Machine-learning estimates for possibly hypothetical materials:

Pnma GdGaO3(001) on Fm-3m CaS(100) by ML-r2SCAN+rVV10 with HSE06 band edges (remark: 4f levels left out) -> valence-band offset (film minus the substrate) -1.66 eV
orthorhombic Lu<sub>2</sub>CaO<sub>4</sub> (Pnma, no. 62), F-on-O substitution (F<sub>O</sub>) by ML-r2SCAN with HSE06 band edges (remark: further charges may be stable) -> donor level (+/0) above E<sub>v</sub> 5.17 eV
orthorhombic ordered Cs<sub>0.5</sub>Rb<sub>0.5</sub>Bi (P2<sub>1</sub>2<sub>1</sub>2<sub>1</sub>, no. 19) by ML-HSE06 with spin-orbit coupling -> predicted band gap 0.53 eV
Al<sub>0.63</sub>Ti<sub>0.21</sub>Hf<sub>0.16</sub>O<sub>1.685</sub> glass by ML-r2SCAN+rVV10 (remark: a learned potential made the glass) -> ρ 4.64 g/cm^3
Cu2GePPt4Se9 (Cmcm), (023) surface by ML-BEEF-vdW, on RPBE's structures -> BEEF-vdW adsorption energy of HCOO -0.90 eV
Zr<sub>3</sub>Ir/amorphous Al<sub>2</sub>O<sub>3</sub> interface, interfacial oxygen 2 nm⁻² by ML-r²SCAN (remark: a learned potential made the glass) -> unrelaxed W<sub>sep</sub> 3.32 J m-2
MgAuSn (F-43m), neutral Sn vacancy, Sn-rich by ML-r²SCAN -> formation energy E<sub>f</sub> 2.02 eV
Ba6Y2Ir (P2) by ML-r2SCAN+rVV10 -> predicted band gap 0.00 eV
cubic Hf<sub>3</sub>InN<sub>4</sub> (Pm-3m, no. 221) by ML-r2SCAN, quasi-harmonic to first order -> α<sub>V</sub>/3 at 300 K (r2SCAN) 9.0 ppm/K
monolayer WSi2N4 on Au(100) by ML-r2SCAN+rVV10 with HSE06 band edges (remark: this method failed a lab check) -> Schottky barrier Φ<sub>n</sub> 1.48 eV
KDy7BiSb7Te23 (P2/m) by ML-r²SCAN (remark: without LO-TO splitting) -> ω<sub>max</sub>(Γ) 178 cm⁻¹
tetragonal Ca<sub>4</sub>RhPdLa<sub>2</sub> (P-4m2, no. 115) by ML-r2SCAN+rVV10 -> predicted band gap 0.00 eV
cubic FeNaCs<sub>2</sub>I<sub>6</sub> (Fm-3m, no. 225) by ML-r2SCAN+U+rVV10 -> valence-band hole effective mass 1.11 m_e
amorphous Ge40Se53Te7 by an ML model of a learned potential -> ρ 4.48 g/cm^3
amorphous Y<sub>0.8</sub>Sc<sub>0.2</sub>O<sub>1.5</sub> gate dielectric on 4H-SiC by ML-r2SCAN with hybrid band edges (remark: a learned potential made the glass; this method failed a lab check) -> conduction band offset (insulator relative to the semiconductor) 0.05 eV
a-SiO<sub>2</sub>/a-HfO<sub>2</sub> heterostructure with a ternary oxide interlayer of 75 cation% B and 25 cation% Y by ML-r²SCAN (remark: a learned potential made the glass; this method failed a lab check; the HfO2 is largely crystalline) -> ΔV<sub>T</sub> -0.229 V
rhombohedral Zn<sub>2</sub>Ra<sub>3</sub>F<sub>10</sub> (R-3m, no. 166) by ML-r²SCAN -> static ε<sub>r</sub> 12.0
hexagonal Hf<sub>5</sub>Ge<sub>3</sub>(10-10)/trirutile ZnSb<sub>2</sub>O<sub>6</sub>(101) interface by ML-r2SCAN+rVV10 with HSE06 band edges (remark: this method failed a lab check) -> Schottky barrier Φ<sub>n</sub> -0.48 eV
Zr (P6/mmm), dilute Si solute by ML-r²SCAN -> enthalpy of solution from the pure element -0.95 eV
orthorhombic AgV (Pmma, no. 51), Ag–V antisite pair, charge: 0 by ML-r²SCAN -> formation energy of a pair of neighbouring anti-site defects 0.74 eV
triclinic Ge<sub>22</sub>H<sub>28</sub>Ag<sub>2</sub>N<sub>4</sub>Zn<sub>10</sub>S<sub>2</sub> (P-1, no. 2) by ML-r2SCAN+rVV10 -> conduction-band effective mass 0.46 m_e
amorphous B0.6Si0.4O1.24N0.31 on monolayer WSe2 by ML-r2SCAN with hybrid band edges (remark: a learned potential made the glass; this method failed a lab check) -> conduction band offset (insulator relative to the semiconductor) 2.41 eV
LaCoIrAs2 (I-4m2) by ML-r²SCAN -> predicted band gap 0.00 eV
In<sub>0.5625</sub>Ga<sub>0.4375</sub>Sb/In<sub>0.0625</sub>Ga<sub>0.9375</sub>As<sub>0.0625</sub>P<sub>0.9375</sub> heterojunction (substrate: GaAs(001)) by ML-HSE06 + SOC (remark: this method failed a lab check) -> valence-band offset (first layer minus the second layer) 1.54 eV
As<sub>13</sub>S<sub>11</sub>Se<sub>76</sub> glass by an ML model of a learned potential -> ρ 3.91 g/cm^3
Ag(001) on Li3PO4(010) (lithiophosphate structure) by ML-r2SCAN+rVV10 with HSE06 band edges -> Schottky barrier Φ<sub>n</sub> 4.30 eV
tetragonal AgAuBa<sub>2</sub> (P4/mmm, no. 123) by ML-r2SCAN+rVV10 -> plasma energy 4.64 eV
silver, Mn as a dilute alloying solute by ML-r²SCAN -> enthalpy of solution from the pure element 0.21 eV
amorphous Si<sub>0.8</sub>Ga<sub>0.2</sub>S<sub>1.63</sub>N<sub>0.18</sub> gate dielectric on 4H-SiC by ML-r2SCAN with hybrid band edges (remark: a learned potential made the glass; this method failed a lab check) -> conduction band offset (insulator relative to the semiconductor) 1.52 eV
Amm2 KNbO3(100) on P213 RuGe(100) by ML-r2SCAN+rVV10 with HSE06 band edges -> valence-band offset (film minus the substrate) -3.12 eV
Zn3Os on amorphous ZrO2 by ML-r²SCAN (remark: a learned potential made the glass; this method failed a lab check) -> Φ<sub>m</sub>,eff 3.84 eV
Zr5Ge3 on ZnO(10-10) by ML-r²SCAN -> interface energy E<sub>int</sub> -1.46 J m-2